# ML estimates

When the VGe2/ZnS (001) interface is calculated with ML-r2SCAN with HSE06 band edges (remark: this method failed a lab check), the electron barrier is 1.28 eV.
When Ag3Sn on AlGaAs2(110) is calculated with ML-r2SCAN with HSE06 band edges (remark: this method failed a lab check), the electron barrier is 1.09 eV.
When the YIr/N-terminated diamond (110) interface is calculated with ML-r2SCAN with HSE06 band edges (remark: this method failed a lab check), the electron barrier is 2.66 eV.
We ran ML-r2SCAN with HSE06 band edges on the WSi2/α-Ga2O3 (11-20) interface (remark: this method failed a lab check) and found that its electron barrier is 0.34 eV.
We ran ML-r2SCAN with HSE06 band edges on the ScSe/Ga2AsSb (001) interface (remark: this method failed a lab check) and found that its electron barrier is 0.17 eV.
When the YIr2/CdSe (000-1) interface is calculated with ML-r2SCAN with HSE06 band edges (remark: this method failed a lab check), the electron barrier is -0.13 eV.
When the Ca3Au/AlN (0001) interface is calculated with ML-r2SCAN with HSE06 band edges (remark: this method failed a lab check), the electron barrier is 2.22 eV.
We ran ML-r2SCAN with HSE06 band edges on the Nb3Ga/BP (110) interface (remark: this method failed a lab check) and found that its electron barrier is 1.20 eV.
We ran ML-r2SCAN with HSE06 band edges on Hf5Sn3 on c-BN(001) (remark: this method failed a lab check) and found that its electron barrier is 3.03 eV.
When the Gd/4H-SiC (000-1) interface is calculated with ML-r2SCAN with HSE06 band edges (remark: this method failed a lab check; 4f levels left out), the electron barrier is 2.27 eV.
We ran ML-r2SCAN with HSE06 band edges on the AuGa/AlGaN2 (10-10) interface (remark: this method failed a lab check) and found that its electron barrier is 1.84 eV.
When EuSi2 on Si(111), with segregated Ga is calculated with ML-r2SCAN with HSE06 band edges (remark: this method failed a lab check), the electron barrier is 0.64 eV.
When the Pd5In3/Ga2AsSb (001) interface is calculated with ML-r2SCAN with HSE06 band edges (remark: this method failed a lab check), the electron barrier is 0.15 eV.
We ran ML-r2SCAN with HSE06 band edges on the NbH2/InGaAs2 (001) interface (remark: this method failed a lab check) and found that its electron barrier is -0.15 eV.
When the HfNi2Si2/AlGaAs2 (001) interface is calculated with ML-r2SCAN with HSE06 band edges (remark: this method failed a lab check), the electron barrier is 0.99 eV.
We ran ML-r2SCAN with HSE06 band edges on the PdGa5/AlGaN2 (0001) interface (remark: this method failed a lab check) and found that its electron barrier is 1.73 eV.
We ran ML-r2SCAN with HSE06 band edges on the NiZn/H-terminated diamond (111) interface (remark: this method failed a lab check) and found that its electron barrier is 4.73 eV.
When the Ti3Pt5/Ge (110) interface is calculated with ML-r2SCAN with HSE06 band edges (remark: this method failed a lab check), the electron barrier is 0.56 eV.
When Ca3Au on AlAs(001) is calculated with ML-r2SCAN with HSE06 band edges (remark: this method failed a lab check), the electron barrier is 0.37 eV.
We ran ML-r2SCAN with HSE06 band edges on NiBi2 on 4H-SiC(000-1) (remark: this method failed a lab check) and found that its electron barrier is 1.33 eV.
When the Gd3Si5/β-Ga2O3 (-201) interface is calculated with ML-r2SCAN with HSE06 band edges (remark: this method failed a lab check; 4f levels left out), the electron barrier is -0.28 eV.
When the TaPt2/β-Ga2O3 (001) interface is calculated with ML-r2SCAN with HSE06 band edges (remark: this method failed a lab check), the electron barrier is 0.31 eV.
When TaRu on O-terminated diamond(110) is calculated with ML-r2SCAN with HSE06 band edges (remark: this method failed a lab check), the electron barrier is 3.20 eV.
We ran ML-r2SCAN with HSE06 band edges on the V/ZnO (000-1) interface (remark: this method failed a lab check) and found that its electron barrier is -0.06 eV.
When the TiSb2/β-Ga2O3 (010) interface is calculated with ML-r2SCAN with HSE06 band edges (remark: this method failed a lab check), the electron barrier is 0.09 eV.
When HfPt3 on Ge(001) is calculated with ML-r2SCAN with HSE06 band edges (remark: this method failed a lab check), the electron barrier is 0.59 eV.
When the ScNi/4H-SiC (0001) interface is calculated with ML-r2SCAN with HSE06 band edges (remark: this method failed a lab check), the electron barrier is 1.10 eV.
We ran ML-r2SCAN with HSE06 band edges on the TiRh3/4H-SiC (0001) interface (remark: this method failed a lab check) and found that its electron barrier is 1.55 eV.
We ran ML-r2SCAN with HSE06 band edges on the MgGa2/O-terminated diamond (100) interface (remark: this method failed a lab check) and found that its electron barrier is 3.88 eV.
We ran ML-r2SCAN with HSE06 band edges on the ScAu/AlGaAs2 (001) interface (remark: this method failed a lab check) and found that its electron barrier is 0.63 eV.
We ran ML-r2SCAN with HSE06 band edges on the Hf4CuSi4/c-BN (001) interface (remark: this method failed a lab check) and found that its electron barrier is 3.12 eV.